# Learned estimates of DFT results for materials that may not exist (not first-principles results)

Crystal, Symmetry, System, Theory, Remark, Result
trigonal FeLa8KSi6O26, "P3, No. 143", -, ML-DFT-HSE06, -, predicted band gap Eg 4.30 eV
hexagonal ZnSe, "P6422, No. 181", "(10-11) face, from the bulk band edges", ML-DFT-HSE06, -, valence band maximum below the vacuum level 6.13 eV
monoclinic HfGd2C2O9, "C2/c, No. 15", -, "ML-r2SCAN, quasi-harmonic to first order", -, direction-averaged linear expansion coefficient αL(300 K) computed with the r2SCAN functional 8.1 ×10⁻⁶ K⁻¹
tetragonal Mo2Cu9Ti8Br3, "I4mm, No. 107", -, ML-DFT-r2SCAN, -, orientation-averaged linear expansion coefficient α(300 K) 12.9 ×10⁻⁶ K⁻¹
GeSiSbSe glass (atomic ratio Ge:Si:Sb:Se = 11:10:18:61), -, -, ML-DFT-HSE06, a learned potential made the glass, predicted electronic band gap ignoring tail states 2.27 eV
hexagonal Zn10Pd9, "P63/mmc, No. 194", -, ML-DFT-r2SCAN, -, unscreened plasma frequency 5.25 eV
orthorhombic LiCO2, "Pmmn, No. 59", -, ML-r2SCAN+U, -, hole effective mass mp* 2.58 mₑ
NbH2 contact on 6H-SiC(000-1), -, -, ML-r2SCAN with HSE06 band edges, this method failed a lab check, Schottky barrier height for electrons 0.99 eV
"junction between In0.6875Al0.0625Ga0.25P and ZnMgSe (Zn content 62.5%), (001) orientation, at the in-plane lattice constant of AlAs", -, -, ML-HSE06 + spin-orbit coupling, this method failed a lab check, conduction band discontinuity ΔEc (positive if higher in the second layer) 0.18 eV
monoclinic BaTe2, "C2/c, No. 15", -, ML-r2SCAN and r2SCAN+rVV10, -, ε(0) 15.7
GeAsTeSe glass (atomic ratio Ge:As:Te:Se = 12:27:50:11), -, -, ML-DFT-HSE06, a learned potential made the glass, predicted electronic band gap ignoring tail states 1.47 eV
Fm-3m Ir(100) on Fd-3m PrPt2(110), -, -, ML-r2SCAN+rVV10, this method failed a lab check, work per unit area to separate the interface into two free surfaces 4.39 J/m^2
Nb2CS2/1L-HfSe2 contact, -, -, ML-r2SCAN+rVV10 with HSE06 band edges, this method failed a lab check, Schottky barrier height for electrons 0.88 eV
rhombohedral CaAuSbF10, "R-3, No. 148", -, ML-r2SCAN+rVV10, -, predicted band gap Eg 2.52 eV
"Hf–Si–La–O glass (15.6 at.% Hf, 11.1 at.% Si, 8 at.% La and 65.3 at.% O)", -, -, ML-r2SCAN+rVV10, a learned potential made the glass, mass density 6.44 g/cm^3
non-crystalline FeCuSi (atomic ratio Fe:Cu:Si = 72:4:24), -, -, ML-DFT-r2SCAN, a learned potential made the glass; the modulus is about 15% above a fully relaxed glass's, Young's modulus E 158 GPa
"Ru5Si3(110)/ZnSb(100) Schottky contact, fit 3", -, -, ML-r2SCAN+rVV10 with HSE06 band edges, this method failed a lab check, Schottky barrier height for electrons 0.58 eV
"Al–Hf–O glass (21.4 at.% Al, 15.5 at.% Hf and 63.1 at.% O)", -, -, ML-r2SCAN with HSE06's shift, a learned potential made the glass; this method failed a lab check, predicted Tauc-plot optical bandgap 5.80 eV
trigonal Cu3Cr2Mg2Ce3Fr3S14, "P312, No. 149", -, ML-r2SCAN+rVV10, -, modulus of rigidity (G) 23.8 GPa
CuMnAs(001)/MgS(100) Schottky contact, -, -, ML-r2SCAN+rVV10 with HSE06 band edges, this method failed a lab check, Schottky barrier height for electrons 1.09 eV
bilayer TlSnTe3, -, -, ML-r2SCAN+rVV10, this method failed a lab check, energy per unit area required to separate the layers 0.347 J/m^2
GeSbSe glass (atomic ratio Ge:Sb:Se = 13:49:38), -, -, ML-r2SCAN+rVV10, a learned potential made the glass, Young's modulus E 26.1 GPa
monoclinic NpBaNaO5, "C2/c, No. 15", -, ML-DFT-r2SCAN, -, hole effective mass mp* 2.96 mₑ
tetragonal GaInZn5, "P4/mmm, No. 123", -, ML-DFT-r2SCAN, -, unscreened plasma frequency 8.83 eV
orthorhombic InTb6Si2, "Immm, No. 71", -, ML-DFT-r2SCAN, -, orientation-averaged linear expansion coefficient α(300 K) 10.4 ×10⁻⁶ K⁻¹
tetragonal In2GeS, "I-42d, No. 122", "S-on-Ge antisite defect (S_Ge), in the growth that favours it most", ML-r2SCAN+rVV10 with HSE06 band edges, further charges may be stable, formation energy with the Fermi level at midgap -0.01 eV
Ti3Ta3H7, R3, -, ML-DFT-r2SCAN, -, predicted band gap Eg 0.00 eV
amorphous Te82Zn18 oxide, -, -, ML-r2SCAN+rVV10, a learned potential made the glass, Young's modulus E 45.8 GPa
Im-3 IrP3(110) on P21/c La2SiO5(100), -, -, ML-r2SCAN+rVV10 with HSE06 band edges, -, valence band discontinuity ΔEv (positive if higher in the film) 3.97 eV
"junction between In0.5625Al0.125Ga0.3125As and ZnTe, (110) orientation, at the in-plane lattice constant of GaSb", -, -, ML-HSE06 + spin-orbit coupling, this method failed a lab check, valence band discontinuity ΔEv (positive if higher in the first layer) 0.17 eV
ThTi2O6, P1, -, ML-r2SCAN+U, -, modulus of rigidity (G) 69 GPa
cubic BeIr2Mn, "Fm-3m, No. 225", (110) face, ML-DFT-r2SCAN, -, surface formation energy 2.58 J/m^2